Rough figures, taken from calculations and perturbed at random

Task: estimate the approximate HSE06 result for strontium substituting for hafnium paired with tungsten substituting for hafnium in HfZrO4 (space group Pc) (an ordered alloy) (remark: the host may rearrange around Sr_Hf–W_Hf(+3); the host may rearrange around Sr_Hf(+1)).
Answer: binding energy of the +3 complex -0.22 eV

Q: What does approximate HSE06 give for one Si atom in place of a host Zn atom next to Al substituting for Zn in B4 ZnO?
A: The binding energy evaluated at the valence band's top is -0.95 eV.

Task: estimate the approximate r2SCAN result for As atom at an interstitial site in the +1 charge state in MoS2 (bulk 2H, unpaired electrons: 2) (remark: r2SCAN's barrier changed by -0.21 eV from the smaller supercell to the larger, so it may not be converged in the cell's size; If the spin changes on the way, to 0 unpaired electrons, the barrier in r2SCAN could be as low as 0.26 eV; If the spin changes on the way, to 0 unpaired electrons, the barrier in HSE06 could be as low as 0.18 eV).
Answer: hopping barrier for long-range diffusion (within the (0 0 1) plane) 0.35 eV

Q: What does approximate HSE06 give for Mg vacancy in rock-salt MgO?
A: The transition level below conduction band (-1/-2) is 5.62 eV.

Q: What does approximate HSE06 give for S substituting for O paired with W in place of one Hf atom in monoclinic HfO2 (remark: a level of S_O–W_Hf may be missing)?
A: The 0/-1 level relative to the VBM is 4.14 eV.

Task: estimate the approximate HSE06 result for Hf on Zr's site next to interstitial H in monoclinic ZrO2.
Answer: binding energy with pair and constituents neutral 0.16 eV

Task: estimate the approximate r2SCAN result for Ca_La + V_La complex [-4] in La2O3 (hexagonal) (remark: The guest and the vacancy have formal charges of one sign, so they may repel, and be kept together only by the definition).
Answer: long-range migration barrier (within the (0 0 1) plane) 1.21 eV

Q: What does approximate r2SCAN give for interstitial W carrying total charge +6 in In2O3 (bixbyite) (remark: r2SCAN's barrier changed by -1.14 eV from the smaller supercell to the larger, so it may not be converged in the cell's size; In r2SCAN a form with the displaced host atom further from the guest, or the host further rearranged, lies up to 1.2 eV below the lowest compact form)?
A: The migration barrier (in all three dimensions) is 2.57 eV.

Q: What does approximate HSE06 give for a F atom occupying an O site next to substitutional Sb on the Ge sublattice in rutile GeO2?
A: The location of ε(+2/0) above the valence band edge is 2.99 eV.

Q: What does approximate HSE06 give for a single H interstitial and Si at a site normally held by Al on neighbouring sites in θ-Al2O3?
A: The neutral complex dissociation energy is 4.14 eV.

Q: What does approximate HSE06 give for the Se_Si-N_i pair in silicon?
A: The binding energy (Fermi level at mid-gap) is 1.49 eV.

Task: estimate the approximate HSE06 result for a complex of substitutional B on the N sublattice and a N atom occupying a B site in bulk hexagonal BN (remark: the host may rearrange around N_B(-1)).
Answer: binding energy when E_F lies at the conduction band's bottom 8.47 eV

Q: What does approximate HSE06 give for interstitial N adjacent to Ga at a site normally held by Al in wurtzite AlN (space group P63mc)?
A: The energy of the +1/0 transition above the valence band top is 2.4 eV.

Task: estimate the approximate r2SCAN result for diffusing Sb interstitials [+1] in zinc-blende ZnS.
Answer: migration barrier (in all three dimensions) 0.79 eV

Q: What does approximate HSE06 give for the F_C-Mg_Si complex in 4H-SiC (remark: at or just beyond a band edge in HSE06)?
A: The thermodynamic charge transition level (+2/+1) from the valence band is 0.44 eV.

Q: What does approximate HSE06 give for a nearest-neighbor pair of Li in place of one Zn atom and Li at a Zn site in zinc-blende ZnSe (space group F-43m)?
A: The E_B (neutral) is 0.63 eV.

Q: What does approximate r2SCAN give for interstitial Au diffusion in InGaZnO4 (space group P2/m) (ordered crystalline, charge +1) (remark: r2SCAN's barrier changed by +0.31 eV from the smaller supercell to the larger, so it may not be converged in the cell's size)?
A: The diffusion barrier (along [0 1 0]) is 0.95 eV.

Task: estimate the approximate HSE06 result for a complex of As substituting for N and Cd at a Ga site in wurtzite GaN (space group P63mc) (remark: As_N–Cd_Ga can rearrange into a lower defect).
Answer: fixed-charge binding energy for As_N(0) + Cd_Ga(-1) → As_N–Cd_Ga(-1) -0.15 eV

Q: What does approximate r2SCAN give for Cr atom at an interstitial site [+2] in SrTiO3 (tetragonal, unpaired electrons: 4) (remark: The search reached its limit of time before it had tried every likely hop, so a lower path is likelier than usual; The lowest form's or the saddle's largest moves, in the smaller cell and then in HSE06, add up to over 0.8 Å, so HSE06's value is less sure)?
A: The migration barrier (in all three dimensions) is 1.68 eV.

Q: What does approximate r2SCAN give for interstitial carbon diffusion in Cu2O (space group Pn-3m) (cuprite, charge 0) (remark: In r2SCAN the search met a form with two or more host atoms on other elements' sites, 1.3 eV under the path's top)?
A: The migration barrier (in all three dimensions) is 1.93 eV.

Q: What does approximate HSE06 give for the Si_Ge-O_i complex in diamond-cubic Ge?
A: The defect-pair binding energy for Si_Ge(0) + O_i(0) → Si_Ge–O_i(0) is 0.81 eV.

Task: estimate the approximate HSE06 result for the V_O defect and Si at a site normally held by Y side by side in cubic Y2O3.
Answer: binding energy in the neutral charge state 0.7 eV

Q: What does approximate HSE06 give for migration of interstitial fluorine in SnO (space group P4/nmm) (tetragonal, charge -1)?
A: The activation energy for migration (within the (0 0 1) plane) is 0.27 eV.

Task: estimate the approximate r2SCAN result for H on interstitial sites [+1] in GaAs (zinc-blende).
Answer: migration barrier (in all three dimensions) 0.8 eV

Task: estimate the approximate HSE06 result for a complex of a single W vacancy and the Se vacancy at nearest-neighbour separation in 2H-WSe2 (space group P63/mmc) (remark: v_Se–v_W(-3) may not be converged; the host may rearrange around v_Se–v_W(-2)).
Answer: -2/-3 level relative to the VBM 1.8 eV

Q: What does approximate HSE06 give for a single P atom replacing Te immediately neighbouring a single In atom replacing Cd in zinc-blende CdTe?
A: The energy lowering upon pairing, In_Cd(+1) + P_Te(-1) → In_Cd–P_Te(0) is 0.8 eV.

Task: estimate the approximate HSE06 result for one Ga atom in place of a host Si atom adjacent to the C_O substitutional defect in α-quartz SiO2 (remark: C_O–Ga_Si(-3) may not be converged; C_O–Ga_Si can rearrange into a lower defect).
Answer: -2/-3 thermodynamic level (from VBM) 6.42 eV

Q: What does approximate HSE06 give for substitutional S on the P sublattice next to a Se atom occupying a P site in zinc-blende InP?
A: The binding energy (positive if they attract) (Fermi level at mid-gap) is -0.18 eV.

Q: What does approximate HSE06 give for the Si_Hf-Si_Hf pair in hafnon, HfSiO4?
A: The E(+3/+2) − E_VBM is 0.63 eV.

Task: estimate the approximate HSE06 result for the Te_As-V_As complex in zinc-blende AlAs (remark: Te_As–v_As can rearrange into a lower defect).
Answer: binding energy with the Fermi level at the valence band's top -0.97 eV

Q: What does approximate HSE06 give for the Ca_Ga-V_Ga pair in beta-Ga2O3 (space group C2/m) (remark: Ca_Ga–v_Ga(-3) may not be converged; Ca_Ga–v_Ga can rearrange into a lower defect; the host may rearrange around v_Ga(-2); v_Ga can rearrange into a lower defect)?
A: The energy lowering upon pairing, Ca_Ga(-1) + v_Ga(-2) → Ca_Ga–v_Ga(-3) is -0.4 eV.

Q: What does approximate HSE06 give for N occupying one O site and the La-on-Zr substitution side by side in zircon, ZrSiO4?
A: The neutral-state association energy is 0.83 eV.